Learned estimates of DFT results (not calculations):

Al0.3125Ga0.6875As0.875P0.125/Si0.6875Ge0.3125 on Si(001); ML-HSE06+SOC; estimated second layer's gap: 0.94 eV
CdZnO (25% Cd)/InAlN (12.5% In) heterojunction, (0001) orientation, at the in-plane lattice constant of AlN; ML-HSE06+SOC; estimated second layer's gap: 3.90 eV
AlSb/HgCdS (6.25% Hg) heterojunction, (001) orientation, at the in-plane lattice constant of GaSb; ML-HSE06+SOC; estimated second layer's gap: 1.67 eV
AlAsSb (68.75% Sb)/InP heterojunction, (001) orientation, at the in-plane lattice constant of InP; ML-HSE06+SOC; estimated second layer's gap: 1.37 eV
AlGaAs (62.5% Al)/AlGaP (37.5% Al) heterojunction, (001) orientation, at the in-plane lattice constant of Si$_{0.78125}$Ge$_{0.21875}$; ML-HSE06+SOC; estimated second layer's gap: 1.99 eV
SiGe (75% Ge)/SiGe (18.75% Ge) heterojunction, (001) orientation, at the in-plane lattice constant of Si$_{0.5}$Ge$_{0.5}$; ML-HSE06+SOC; estimated second layer's gap: 0.85 eV
InGaSb (6.25% In)/InGaSb (12.5% In) heterojunction, (001) orientation, at the in-plane lattice constant of In$_{0.625}$Al$_{0.375}$As; ML-HSE06+SOC; estimated second layer's gap: 0.499 eV
Hg0.0625Zn0.9375Se/In0.1875Al0.8125P on GaAs(110); ML-HSE06+SOC; estimated second layer's gap: 2.14 eV
In$_{0.75}$Al$_{0.25}$As$_{0.3125}$P$_{0.125}$Sb$_{0.5625}$/HgMgTe (50% Hg) heterojunction, (001) orientation, at the in-plane lattice constant of CdTe; ML-HSE06+SOC; estimated second layer's gap: 1.10 eV
In$_{0.6875}$Al$_{0.125}$Ga$_{0.1875}$As$_{0.875}$Sb$_{0.125}$/AlSb heterojunction, (001) orientation, at the in-plane lattice constant of GaSb; ML-HSE06+SOC; estimated second layer's gap: 1.46 eV
HgTe/Zn$_{0.75}$Mg$_{0.25}$Se$_{0.1875}$Te$_{0.8125}$ heterojunction, (001) orientation, at the in-plane lattice constant of ZnSe; ML-HSE06+SOC; estimated second layer's gap: 1.62 eV
In$_{0.375}$Al$_{0.1875}$Ga$_{0.4375}$As/InAlAs (62.5% In) heterojunction, (001) orientation, at the in-plane lattice constant of GaAs; ML-HSE06+SOC; estimated second layer's gap: 1.22 eV
Hg$_{0.375}$Cd$_{0.625}$S$_{0.5625}$Te$_{0.4375}$/Hg$_{0.4375}$Mg$_{0.5625}$S$_{0.1875}$Se$_{0.8125}$ heterojunction, (001) orientation, at the in-plane lattice constant of InP; ML-HSE06+SOC; estimated second layer's gap: 1.65 eV
Si$_{0.90625}$Ge$_{0.0625}$Sn$_{0.03125}$/Si heterojunction, (001) orientation, at the in-plane lattice constant of Si$_{0.6875}$Ge$_{0.3125}$; ML-HSE06+SOC; estimated second layer's gap: 0.92 eV
GaAsSb (56.25% Sb)/Si heterojunction, (001) orientation, at the in-plane lattice constant of Si; ML-HSE06+SOC; estimated second layer's gap: 1.14 eV
GaAsP (6.25% P)/ZnSTe (62.5% Te) heterojunction, (001) orientation, at the in-plane lattice constant of GaP; ML-HSE06+SOC; estimated second layer's gap: 1.45 eV
SiGe (90.625% Ge)/SiGe (18.75% Ge) heterojunction, (110) orientation, at the in-plane lattice constant of GaAs; ML-HSE06+SOC; estimated second layer's gap: 0.88 eV
InGaAs (68.75% In)/In$_{0.1875}$Al$_{0.8125}$As$_{0.875}$Sb$_{0.125}$ heterojunction, (001) orientation, at the in-plane lattice constant of InP; ML-HSE06+SOC; estimated second layer's gap: 1.68 eV
CdS/InAlAs (62.5% In) heterojunction, (110) orientation, at the in-plane lattice constant of ZnTe; ML-HSE06+SOC; estimated second layer's gap: 0.78 eV
GaAs/GaAsP (62.5% P) heterojunction, (001) orientation, at the in-plane lattice constant of GaP; ML-HSE06+SOC; estimated second layer's gap: 1.90 eV
InSb/Zn$_{0.4375}$Cd$_{0.125}$Mg$_{0.4375}$Se heterojunction, (001) orientation, at the in-plane lattice constant of GaSb; ML-HSE06+SOC; estimated second layer's gap: 2.14 eV
AlGaN (25% Al)/In$_{0.0625}$Al$_{0.0625}$Ga$_{0.875}$N heterojunction, (10$\bar{1}$0) orientation, at the in-plane lattice constant of GaN; ML-HSE06+SOC; estimated second layer's gap: 3.13 eV
InAsP (50% P)/In$_{0.4375}$Al$_{0.5625}$As$_{0.5}$P$_{0.5}$ heterojunction, (001) orientation, at the in-plane lattice constant of In$_{0.5625}$Al$_{0.4375}$As; ML-HSE06+SOC; estimated second layer's gap: 1.75 eV
InGaAs (43.75% In)/Ge heterojunction, (001) orientation, at the in-plane lattice constant of GaAs; ML-HSE06+SOC; estimated second layer's gap: 0.71 eV